Rough figures, taken from calculations and perturbed at random.

The approximate DFT (r2SCAN) result for the migration barrier in the (0 0 1) plane of diffusion of O-site N via O vacancies in hexagonal La2O3 (P-3m1, q=-1) (remark: At the highest saddle the closed shell isn't the lowest electronic state) is about 1.63 eV.
In this work, the (0/−2) transition level above the valence band for an Al substitutional on Si complexed with the H interstitial (Al_Si–H_i) in beta-Si3N4 at the approximate hybrid DFT (HSE06) level is about 3.55 eV.
With approximate hybrid DFT (HSE06), the segregation energy from bulk GaP for an interstitial oxygen impurity at the film-substrate interface of GaP on Si(001) (impurity sheet density 1.69×10¹⁴ cm⁻²) is -1.6 eV.
Using approximate DFT (r2SCAN), we find that the segregation energy from bulk Si0.75Ge0.25 for C in place of Ge or Si at the interface of Si0.75Ge0.25 on Si(001) (1.69×10¹⁴ per cm²) (remark: the alloy is an ordered stand-in) is -0.12 eV.
Next is a F substitutional on O complexed with a Ga substitutional on Zr (F_O–Ga_Zr) in m-ZrO2, where approximate hybrid DFT (HSE06) puts the (0/−2) transition level above the valence band at about 4.59 eV.
Question: For Bi replacing Ge or Si at the interface between Si0.75Ge0.25 and the Si(001) substrate (impurity sheet density 1.69×10¹⁴ cm⁻²) (remark: the alloy is an ordered stand-in), what is the energy change on moving the impurity from bulk silicon to the interface in approximate DFT (r2SCAN)? Answer: about -0.01 eV.
With the approximate r2SCAN+rVV10 with HSE06 band edges functional, the conduction band offset of Mo0.25W0.75Se2 with respect to MoSeS for a vertical W0.75Mo0.25Se2/MoSeS heterostructure of monolayers works out to about 1.14 eV.
The approximate hybrid DFT (HSE06) migration barrier in the (0 0 1) plane for Co diffusing interstitially in hexagonal BN (P6_3/mmc, q=0, unpaired electrons: 1) is about 0.6 eV.
For reference, the approximate r2SCAN+rVV10 with HSE06 band edges conduction band offset of In2Se3-oct with respect to PbI2 for a vertical In2Se3-oct/PbI2 heterostructure of monolayers is -1.1 eV.
At the approximate r2SCAN+rVV10 with HSE06 band edges level, the valence band offset of BiNbO4 with respect to RbHoSe2 for Pnna BiNbO4 (100)/R-3m RbHoSe2 (10-14) (remark: 4f levels left out) is about -2.64 eV.
